| crystal | space group | case | theory | remark | result |
|---|---|---|---|---|---|
| Pd8Au7Hg3 | Cmmm | (221) surface | ML-r2SCAN+rVV10 | - | E_surf 1.39 J/m2 |
| InxGa1−xP (x = 0.375)–gallium arsenide heterointerface, pseudomorphic on GaAs0.1875P0.8125(001) | - | - | ML-HSE06+SOC | this method failed a lab check | conduction band lineup (second layer measured from the first layer) -0.04 eV |